Estimates, from a fitted model

Columns: ML-estimated average volume per atom [Å³]; ML-estimated thermal conductivity [W/mK]
CdCr2F2O8P2 = 11.6 2.58
Al4Ce2Pt7 = 17.6 18.1
Br2H2Mn5O13S4 = 14.4 1.77
AsMo3RbSe9Zn = 24 1.20
As4Ca3Cr2O16 = 12.7 2.79
Hf8N2O5 = 12.5 13.7
ClHC2O2 = 13.7 2.59
CrO = 10.3 15.2